Formula  Symmetry  Case  Functional  Remark  Result
ordered AsTe0.5Se2.5  Cmcm  As antisite on the Se site (As_Se)  ML-DD-RSH-CAM  further charges may be stable  (-/0) level relative to the valence band maximum 0.21 eV
PdCoO2(01-15) [R-3m] grown on Ca2PI(0001) [R-3m]  -  -  ML-r2SCAN+rVV10  this method failed a lab check  work per unit area to separate the interface into two free surfaces 0.73 J m⁻²